Output of a DFT surrogate for known or invented materials

Task: estimate the ML-r2SCAN+rVV10 result for the (001) facet of Hg1 K2 Sn1 Te4 (space group I-42m) (from the bulk band edges).
Answer: ionization energy 4.46 eV

Task: estimate the ML-DFT (r2SCAN) result for ordered BaW$_{0.5}$Mo$_{0.5}$O$_{4}$ (101) (space group I$\bar{4}$, #82) (from the bulk band edges).
Answer: ionization energy 5.77 eV

Q: What does ML-hybrid DFT (HSE06) give for RbHTeSF$_{4}$ (10$\bar{1}$) (space group P2$_{1}$, #4) (from the bulk band edges)?
A: The ionization energy is 7.12 eV.

Q: What does ML-hybrid DFT (HSE06) give for Ag$_{2}$GeSe$_{2}$O (110) (space group Cmc2$_{1}$, #36) (from the bulk band edges)?
A: The ionization energy is 6.04 eV.

Task: estimate the ML-hybrid DFT (HSE06) result for Sc$_{3}$ONS$_{2}$ (101) (space group C2/m, #12) (from the bulk band edges).
Answer: ionization energy 5.88 eV

Q: What does ML-r2SCAN+rVV10 give for C$_{4}$H$_{4}$Mo$_{2}$N$_{2}$O$_{6}$ (210) (space group Pbca, #61) (from the bulk band edges)?
A: The ionization energy is 6.63 eV.

Q: What does ML-DFT (r2SCAN) give for Ac$_{3}$MoN$_{5}$ (101) (space group I4/mcm, #140) (from the bulk band edges)?
A: The ionization energy is 3.58 eV.

Q: What does ML-r2SCAN+U+rVV10 give for SrPuCl$_{6}$ (11$\bar{2}$0) (space group R$\bar{3}$, #148) (from the bulk band edges)?
A: The ionization energy is 7.88 eV.

Q: What does ML-hybrid DFT (HSE06) give for Zn$_{3}$MnO$_{2}$(BO$_{3}$)$_{2}$ (100) (space group C2/m, #12) (from the bulk band edges)?
A: The ionization energy is 7.43 eV.

Q: What does ML-r2SCAN+U give for the (01-15) surface of TeCo2(AsO4)2 (space group R-3) (from the bulk band edges)?
A: The ionization energy is 7.03 eV.

Q: What does ML-hybrid DFT (HSE06) give for ordered Ga$_{0.2}$Al$_{0.8}$Sb (011) (space group Imm2, #44) (from the bulk band edges)?
A: The ionization energy is 4.96 eV.

Q: What does ML-hybrid DFT (HSE06) give for CsNbF$_{6}$ (5$\bar{1}$$\bar{4}$3) (space group R$\bar{3}$, #148) (from the bulk band edges)?
A: The ionization energy is 11.03 eV.

Task: estimate the ML-r2SCAN+rVV10 result for the (101) surface of CdBeTe2 (space group I-42d) (from the bulk band edges).
Answer: ionization energy 5.53 eV

Q: What does ML-r2SCAN+U+rVV10 give for Rb$_{2}$MnCl$_{4}$ (001) (space group Pnma, #62) (from the bulk band edges)?
A: The ionization energy is 6.03 eV.

Task: estimate the ML-hybrid DFT (HSE06) result for the (101) surface of ZnGeAsN (space group I212121) (from the bulk band edges).
Answer: ionization energy 5.07 eV

Task: estimate the ML-DFT (r2SCAN) result for KLiZnSe$_{2}$ (001) (space group I$\bar{4}$m2, #119) (from the bulk band edges).
Answer: ionization energy 3.10 eV

Q: What does ML-DFT (r2SCAN) give for La$_{2}$O$_{3}$ (110) (space group Cmc2$_{1}$, #36) (from the bulk band edges)?
A: The ionization energy is 4.57 eV.

Q: What does ML-hybrid DFT (HSE06) give for Co$_{2}$Si$_{2}$O$_{7}$ (010) (space group C2/m, #12) (from the bulk band edges)?
A: The ionization energy is 8.28 eV.

Q: What does ML-hybrid DFT (HSE06) give for the (10-2) surface of TlLuP2S6 (space group P21) (from the bulk band edges)?
A: The ionization energy is 6.46 eV.

Task: estimate the ML-DFT (r2SCAN) result for Ba$_{2}$PdO$_{3}$ (001) (space group Immm, #71) (from the bulk band edges).
Answer: ionization energy 2.39 eV

Task: estimate the ML-DFT (r2SCAN) result for Nb$_{2}$O$_{5}$ (010) (space group C2/m, #12) (from the bulk band edges).
Answer: ionization energy 6.94 eV

Q: What does ML-hybrid DFT (HSE06) give for O$_{28}$H$_{28}$Cu$_{2}$I$_{2}$N$_{6}$S$_{2}$ (001) (space group P$\bar{1}$, #2) (from the bulk band edges)?
A: The ionization energy is 7.69 eV.

Q: What does ML-DFT (r2SCAN) give for BaRh$_{2}$Ir$_{4}$S$_{6}$ (010) (space group Pbca, #61) (from the bulk band edges)?
A: The ionization energy is 2.78 eV.

Q: What does ML-r2SCAN+U give for Ca$_{2}$In$_{6}$O$_{13}$ (100) (space group C2/m, #12) (from the bulk band edges)?
A: The ionization energy is 5.52 eV.